Estimates, from a fitted model

For each compound: ML-estimated formation enthalpy [eV/atom]; ML-estimated coefficient of linear thermal expansion [10⁻⁶ K⁻¹]; ML-estimated thermal conductivity λ [W/(m K)]; ML-estimated polycrystalline shear modulus [GPa]; ML-estimated volume per atom [Å³]
Sc₂Si₀.₀₅C₂.₅₁₆: -0.58 9.3 15.6 87 12.11
CrH₅C₂Cl: -0.24 22.1 3.34 9.4 10.88
LuInCl₆: -1.96 26.2 1.26 8.1 28.0
NaFeH₄: -0.13 29.0 3.17 17.9 9.32
Co2NiGe: -0.21 13.4 29.1 60 11.37
AlCl₅ [Pbcm]: -1.27 34.3 1.25 4.11 28.6
H₂SnO₃: -1.48 12.5 6.3 52 9.07
SrMnS₃: -1.39 15.4 1.22 28.0 21.5
Ni₂C: 0.07 11.7 26.5 72 9.23
CrO₄: -1.07 29.6 3.58 8.0 15.02
PAuO₄: -1.46 17.3 7.2 17.8 14.07
Sr₂Ir₄O: -0.77 10.4 8.6 64 17.58
ZrAl₅: -0.35 14.0 28.4 69 17.31
PCl₄: -0.76 32.3 1.47 4.52 27.9
SmBN₂: -1.47 9.4 4.93 66 11.90
Na₅IO₆: -1.52 29.0 2.59 34.4 12.28
AgCl₄: -0.29 34.9 0.65 5.3 25.6
FeOsBr₂: -0.38 16.4 3.29 15.8 22.7
RbScF₄: -3.88 12.7 2.54 27.3 16.25
La₆Ti₂Se₈O₅: -2.68 14.3 1.27 31.2 22.0
GeTe6Tl8: -0.27 20.7 0.390 10.7 32.2
BaSr₂Ti₅O₁₃: -3.39 10.5 2.02 74 12.29
Ti2Ni3: -0.39 11.4 9.2 44.3 12.93
LuPd₂: -0.87 12.3 24.8 50 17.68
TeBr₃ [R3̄]: -0.41 33.3 0.66 6.4 34.1
Ti₀.₉O₂N₀.₁: -3.05 8.0 3.98 67 11.38
BrO2: 0.04 42.3 3.15 11.1 16.92
HoSCl: -2.48 14.2 2.40 19.9 25.9
SbF₅: -2.26 26.0 2.57 14.5 15.06
Li₃WN₃: -0.76 17.7 4.69 41.1 11.48
Bi₂Sn₂S₇: -0.44 12.4 1.01 21.9 23.7
Y₅ZrCo₃N₁₂: -1.11 9.7 4.14 74 12.63